Estimates from a network trained on simulations:

At the ML-r²SCAN+rVV10 level, ordered CsGa$_{0.5}$Al$_{0.5}$Te$_{2}$ (I-4) shows an electron effective mass in the ab plane of 0.65 m_e.
At the ML-r2SCAN level, ZnSr$_{3}$Ti$_{4}$O$_{12}$ (I4mm) shows an electron effective mass in the ab plane of 0.53 m_e.
At the ML-r2SCAN level, Li$_{2}$Si$_{10}$Cl$_{10}$ (P6$_{4}$22) shows an electron effective mass in the ab plane of 1.26 m_e.
At the ML-r2SCAN level, ScBiO$_{2}$Se (P3m1) shows an electron effective mass in the ab plane of 0.58 m_e.
According to ML-r²SCAN+rVV10, C$_{9}$H$_{6}$N$_{12}$S$_{4}$Cr$_{4}$ (R3m) has an electron effective mass in the ab plane of 7.3 m_e.
According to ML-r2SCAN, ordered Ba$_{0.5}$Ca$_{0.5}$Se$_{2}$C$_{2}$N$_{2}$ (I-4) has an electron effective mass in the ab plane of 1.63 m_e.
At the ML-r2SCAN level, Cs2Sn(NH2)6 (P-3) shows an electron effective mass in the ab plane of 0.39 m_e.
At the ML-r²SCAN+rVV10 level, magnesium fluorosulfate (P-3) shows an electron effective mass in the ab plane of 0.59 m_e.
According to ML-r2SCAN, ordered Cd$_{0.5}$Zn$_{0.5}$In$_{2}$O$_{4}$ (R3m) has an electron effective mass in the ab plane of 0.188 m_e.
According to ML-r2SCAN, Sr$_{3}$Te$_{2}$O$_{9}$ (P6$_{3}$/mmc) has an electron effective mass in the ab plane of 0.47 m_e.
According to ML-r2SCAN, NaMg$_{4}$Fe$_{2}$H$_{13}$ (P6$_{3}$/mmc) has an electron effective mass in the ab plane of 1.11 m_e.
According to ML-r2SCAN, TlYMo$_{2}$O$_{8}$ (P-3m1) has an electron effective mass in the ab plane of 1.18 m_e.
According to ML-r²SCAN+rVV10, K$_{3}$Ac$_{3}$PaS$_{8}$ (R-3m) has an electron effective mass in the ab plane of 1.29 m_e.
At the ML-r²SCAN+U level, AgCa$_{2}$IO$_{6}$ (R3) shows an electron effective mass in the ab plane of 0.49 m_e.
According to ML-r²SCAN+rVV10, Tc$_{2}$MoSe$_{2}$S$_{4}$ (P-6m2) has an electron effective mass in the ab plane of 0.53 m_e.
According to ML-r²SCAN+rVV10, Na₂ZnGeS₄ (I4̄) has an electron effective mass in the ab plane of 0.50 m_e.